Machine-learning estimates, not calculations

* CoSi₂(111) [Fm3̄m] deposited on NbIr(101) [P4/mmm]: ML-estimated r2SCAN+rVV10 ideal work of separation (W_sep) 4 J/m^2
* Ti₂InN(0001) [P6₃/mmc] deposited on LaCd(100) [Pm3̄m]: ML-estimated r2SCAN+rVV10 ideal work of separation (W_sep) 2.8 J/m^2
* 4H SiC(10-10) on Pmn21 Cu2ZnSiS4(110): ML-estimated r2SCAN+rVV10 ideal work of separation (W_sep) 1.7 J/m^2
* interface between Ti(0001) and rock salt-structured BaO(110): ML-estimated r2SCAN+rVV10 (remark: this method failed a lab check: a work of adhesion's change between two substrates) separation work 2.1 J/m^2
* P63/mmc Ru(10-10) on P2/c ScTaO4(110): ML-estimated r2SCAN+rVV10 (remark: this method failed a lab check: work of separation) ideal work of separation (W_sep) 1.6 J/m^2
* Fm-3m LaBi(100) on P42/mnm SnO2(100): ML-estimated r2SCAN+rVV10 (remark: this method failed a lab check: work of separation) ideal work of separation (W_sep) 1.5 J/m^2
* Ni₂In₃(011̄1) [P3̄m1] deposited on In(110) [I4/mmm]: ML-estimated r2SCAN+rVV10 ideal work of separation (W_sep) 1.7 J/m^2
* LuIr₂(110) [Fd3̄m] deposited on Tm(0001) [P6₃/mmc]: ML-estimated r2SCAN+rVV10 ideal work of separation (W_sep) 4.5 J/m^2
* Pm-3n Nb3Sn(111) on P-3m1 CaO2H2(0001): ML-estimated r2SCAN+rVV10 (remark: this method failed a lab check: work of separation) ideal work of separation (W_sep) 0.9 J/m^2
* TbMg(100) [Pm3̄m] deposited on V₈N(110) [P4₂/mnm]: ML-estimated r2SCAN+rVV10 ideal work of separation (W_sep) 3.2 J/m^2
* WB(001) [I4₁/amd] deposited on Cu₂HgSiTe₄(001) [I4̄2m]: ML-estimated r2SCAN+rVV10 (remark: this method failed a lab check: work of separation) ideal work of separation (W_sep) 1.3 J/m^2
* P-6m2 MoC(10-10) on Pm-3m PbTiO3(100): ML-estimated r2SCAN+rVV10 (remark: this method failed a lab check: work of separation) ideal work of separation (W_sep) 1.4 J/m^2
* PaIr₃(100) [Pm3̄m] deposited on NaHoS₂(101̄4) [R3̄m]: ML-estimated r2SCAN+rVV10 (remark: this method failed a lab check: work of separation) ideal work of separation (W_sep) 1.8 J/m^2
* W(111) [Im3̄m] deposited on ThRh₃(111) [Pm3̄m]: ML-estimated r2SCAN+rVV10 ideal work of separation (W_sep) 4.5 J/m^2
* ThP(100) [Fm3̄m] deposited on CaZrO₃(010) [Pnma]: ML-estimated r2SCAN+rVV10 (remark: this method failed a lab check: work of separation) ideal work of separation (W_sep) 1.9 J/m^2
* VRh₃(111) [Pm3̄m] deposited on Te₂O₅(100) [P2₁]: ML-estimated r2SCAN+rVV10 (remark: this method failed a lab check: work of separation) ideal work of separation (W_sep) 2.9 J/m^2